# Machine-learning estimates for known or invented materials (not calculations)

- R-3 CrI3(0001) on F-43m CdTe(110): ML-r2SCAN+rVV10 (remark: this method failed a lab check) work of separation per unit area 0.2 J/m²